Estimated by a model fitted to DFT

- P63/mmc La(0001) on Fd-3m LaMg2(111): surrogate r2SCAN+rVV10 ideal work of separation 2 J m-2
- Fm-3m VH2(110) on P4/nmm SnO(001): surrogate r2SCAN+rVV10 (remark: this method failed a lab check: work of separation) ideal work of separation 0.7 J m-2
- hexagonal Ni3N(11-21)/cubic Rh(111): surrogate r2SCAN+rVV10 ideal work of separation 4.3 J m-2
- cubic LuIr2(110)/orthorhombic CaTiO3(001): surrogate r2SCAN+rVV10 (remark: this method failed a lab check: work of separation) ideal work of separation 2.4 J m-2
- Be(0001) in contact with MoB(112): surrogate r2SCAN+rVV10 (remark: this method has passed no lab check, and failed one on pairs that react) ideal work of separation 3.6 J m-2
- I4/mcm TiSb2(101) on Cmm2 V2MoO8(010): surrogate r2SCAN+rVV10 (remark: this method failed a lab check: work of separation) ideal work of separation 1.8 J m-2
- orthorhombic NiB(111)/cubic NaBr(100): surrogate r2SCAN+rVV10 (remark: this method failed a lab check: work of separation) ideal work of separation 0.4 J m-2
- P4/mmm TaRu(101) on P42/mnm TiO2(110): surrogate r2SCAN+rVV10 (remark: this method failed a lab check: work of separation) ideal work of separation 2.6 J m-2
- Pm-3m SrHg(110) on P4/nmm LaSF(101): surrogate r2SCAN+rVV10 (remark: this method failed a lab check: work of separation) ideal work of separation 0.9 J m-2
- P63/mmc La(0001) on P42/mnm TaO2(100): surrogate r2SCAN+rVV10 ideal work of separation 1.9 J m-2
- tetragonal CsAuCl3(112)/cubic GaP(110): surrogate r2SCAN+rVV10 ideal work of separation 0.4 J m-2
- tetragonal Pr2O2Te(101)/hexagonal PbI2(0001) [4H polytype]: surrogate r2SCAN+rVV10 ideal work of separation 0.2 J m-2